{"compound": "CaLaAlO₄", "space_group": "No. 62", "method": "an ML model of a calculation of effective masses (r2SCAN on HSE06's structure, without spin-orbit coupling)", "⟨m_h*⟩ [m_0]": 2.8}
{"compound": "CdNi₄S₅", "space_group": "No. 119", "method": "ML-r2SCAN+rVV10", "effective mass of a hole (m*_h) [m_0]": 1.5}
{"compound": "(H3O)(HBr)3Br", "space_group": "P-1", "method": "ML-r2SCAN+rVV10", "effective mass of a hole (m*_h) [m_0]": 3}
{"compound": "KAg₂SbS₄", "space_group": "No. 23", "method": "ML-r2SCAN meta-GGA", "effective mass of a hole (m*_h) [m_0]": 0.5}
{"compound": "Ba₄Fe₂ON₄", "space_group": "No. 64", "method": "ML-r2SCAN meta-GGA", "effective mass of a hole (m*_h) [m_0]": 5}
{"compound": "CaTiO(PO₄)", "space_group": "No. 15", "method": "ML-r2SCAN+U", "effective mass of a hole (m*_h) [m_0]": 11}
{"compound": "NiCoTeO₄", "space_group": "No. 3", "method": "ML-r2SCAN+U", "effective mass of a hole (m*_h) [m_0]": 4}
{"compound": "CuP₄N₇", "space_group": "No. 31", "method": "ML-r2SCAN meta-GGA", "effective mass of a hole (m*_h) [m_0]": 4}
{"compound": "InH₄O₄", "space_group": "No. 140", "method": "ML-r2SCAN meta-GGA", "effective mass of a hole (m*_h) [m_0]": 4}
{"compound": "KDy2Tl3P4S14", "space_group": "P-1", "method": "ML-r2SCAN+rVV10", "effective mass of a hole (m*_h) [m_0]": 2.3}
{"compound": "SrZr(BO₃)₂", "space_group": "No. 163", "method": "ML-r2SCAN meta-GGA", "effective mass of a hole (m*_h) [m_0]": 2.4}
{"compound": "Ba₃Y₆HfTi₂O₁₈", "space_group": "No. 63", "method": "ML-r2SCAN meta-GGA", "effective mass of a hole (m*_h) [m_0]": 3}
{"compound": "Ba₁₆Hf₇GeO₃₂", "space_group": "No. 123", "method": "ML-r2SCAN meta-GGA", "effective mass of a hole (m*_h) [m_0]": 2.8}
{"compound": "C₉H₂₁TlCl₅P", "space_group": "No. 9", "method": "ML-r2SCAN+rVV10", "effective mass of a hole (m*_h) [m_0]": 6}
{"compound": "cesium bromate (CsBrO₃)", "space_group": "No. 160", "method": "ML-r2SCAN meta-GGA", "effective mass of a hole (m*_h) [m_0]": 2.4}
{"compound": "MgSn₃(AsO₄)₄", "space_group": "No. 6", "method": "ML-r2SCAN+U", "effective mass of a hole (m*_h) [m_0]": 1.9}